Neural-network predictions for materials that may not exist (not calculations)

[ML-r2SCAN] TiRhP2 (space group Pnma, orthorhombic): unscreened plasma energy of free electrons = 3.13 eV
[ML-r2SCAN] Al6Zn19PdRh2 (space group Cmmm): unscreened plasma energy of free electrons = 4.83 eV
[ML-r2SCAN] GeLaMg10 (space group P4/nmm, tetragonal): unscreened plasma energy of free electrons = 3.96 eV
[ML-r2SCAN] ZrCoPdZn (space group F-43m, cubic): unscreened plasma energy of free electrons = 3.70 eV
[ML-r2SCAN] Sc4NiPd2 (space group R-3m): unscreened plasma energy of free electrons = 3.66 eV
[ML-r2SCAN] Y5Ge2AsCSe2 (space group P31m, trigonal): unscreened plasma energy of free electrons = 2.32 eV
[ML-r2SCAN] La2YAs2N (space group P4mm, tetragonal): unscreened plasma energy of free electrons = 1.20 eV
[ML-r2SCAN] SmNb4V (space group P-3m1, trigonal): unscreened plasma energy of free electrons = 3.97 eV
[ML-r2SCAN] Pd5Pt2Pb2 (space group C2/m, monoclinic): unscreened plasma energy of free electrons = 3.92 eV
[ML-r2SCAN] Ti5PdMn4 (space group P4/mmm, tetragonal): unscreened plasma energy of free electrons = 3.63 eV
[ML-r2SCAN] MgAu2In3 (space group Pmc2_1, orthorhombic): unscreened plasma energy of free electrons = 5.73 eV
[ML-r2SCAN] Ni2Ga3Ge (space group R-3m, rhombohedral): unscreened plasma energy of free electrons = 6.45 eV
[ML-r2SCAN] LaY2ScSe4 (space group P2/m, monoclinic): unscreened plasma energy of free electrons = 5.39 eV
[ML-r2SCAN] Mn7Ga7Co5Rh15 (space group P4/mmm, tetragonal): unscreened plasma energy of free electrons = 4.25 eV
[ML-r2SCAN] TiCoNiIr (space group Pmmm, orthorhombic): unscreened plasma energy of free electrons = 4.43 eV
[ML-r2SCAN] Tb2Zn5Sn (space group Cmcm, orthorhombic): unscreened plasma energy of free electrons = 3.27 eV